{"compound": "Y3MnAlSe7", "space_group": "P63", "system": "at 300 K", "method": "ML-r2SCAN+rVV10", "phonon thermal diffusivity [mm²/s]": 0.68}